| formula | space group | system | method | remark | result |
|---|---|---|---|---|---|
| ML PtS2/Sb(0001) | - | - | ML-r²SCAN+rVV10 | - | unrelaxed W_sep 0.26 J m⁻² |
| SnCrSe5 | P3m1 | - | ML-r²SCAN+rVV10 | - | enthalpy of formation -0.40 eV atom⁻¹ |
| F-43m CdS(110) covered by Pnma Sr3GeO(100) | - | - | ML-r²SCAN+rVV10 with HSE06 band edges | - | valence-band offset (Sr3GeO minus CdS) 2.00 eV |
| Mn3Fe2Os3 | I4/mmm | - | ML-r2SCAN | - | ωp 3.35 eV |
| (210) rubidium zinc fluoride surface | #221 | from the bulk band edges | ML-r²SCAN+U | - | IP 6.76 eV |
| CdCuAgSiTe4 | #82 | In_Cd | ML-HSE06 | further charges may be stable | (+1/0) thermodynamic transition level above the valence band edge 1.05 eV |
| a-Ti0.58Ta0.26La0.16Ox | - | - | ML-r²SCAN+rVV10 | a learned potential made the glass | formation energy -3.33 eV atom⁻¹ |
| stack of two Bi2Te6I monolayers | - | - | ML-r²SCAN+rVV10 | this method failed a lab check | W_sep 0.322 J m⁻² |